Output of a DFT surrogate (not first-principles results)

- Pb5Hf2Ti3O15 (space group Pmm2): ML-r²SCAN effective longitudinal optical phonon frequency 56.1 meV